Calculated results with some random noise added

low quartz (silica), C–B defect pair (C<sub>O</sub>–B<sub>Si</sub>) by approximate HSE06 → (-1/0) acceptor level above the valence band 4.79 eV
aluminum nitride (AlN), Zn–Y defect pair (Zn<sub>Al</sub>–Y<sub>Al</sub>) by approximate HSE06 → (0/+1) donor level above the valence band 0.32 eV
c-indium oxide, Sn–Mg defect pair (Sn<sub>In</sub>–Mg<sub>In</sub>) by approximate HSE06 → (0/+1) donor level above the valence band 0.55 eV
diamond (carbon), O–vacancy pair (V<sub>C</sub>–O<sub>C</sub>) by approximate HSE06 → (-1/0) acceptor level above the valence band 2.87 eV
HZO (HfZrO<sub>4</sub>) (No. 7), Ta–N defect pair (Ta<sub>Hf</sub>–N<sub>O</sub>), modeled as an ordered alloy by approximate HSE06 → (+3/+4) transition level above the valence band 1.24 eV
zinc oxide (ZnO), zinc–oxygen divacancy (V<sub>Zn</sub>–V<sub>O</sub>) by approximate HSE06 (remark: at or just beyond a band edge in HSE06) → (-2/0) transition level above the valence band 1.99 eV
anatase titanium dioxide (No. 141), N–F defect pair (N<sub>O</sub>–F<sub>O</sub>) by approximate HSE06 (remark: F_O–N_O(+6) has rearranged away from the named sites; F_O–N_O(+6) may not be converged) → (0/+6) transition level above the valence band 1.85 eV
HfSiO4 (I41/amd), P on Si's site next to Ti on Hf's site by approximate HSE06 (remark: P_Si–Ti_Hf(-5) may not be converged) → (-5/-3) transition level above the valence band 7.1 eV
rhombohedral perovskite lanthanum aluminate, O vacancy (V<sub>O</sub>) by approximate HSE06 → (+1/+2) double donor level above the valence band 3.67 eV
IGZO (InGaZnO<sub>4</sub>) (No. 10), vacancy–Ga defect pair (V<sub>In</sub>–Ga<sub>Zn</sub>), modeled as an ordered alloy by approximate HSE06 (remark: Ga_Zn–v_In can rearrange into a lower defect) → (-2/-1) double acceptor level above the valence band 1.22 eV
baddeleyite-type hafnium oxide, vacancy–Ti defect pair (V<sub>Hf</sub>–Ti<sub>Hf</sub>) by approximate HSE06 (remark: the host may rearrange around Ti_Hf–v_Hf(0); the host may rearrange around Ti_Hf–v_Hf(-1); Ti_Hf–v_Hf can rearrange into a lower defect) → (-1/0) acceptor level above the valence band 2.02 eV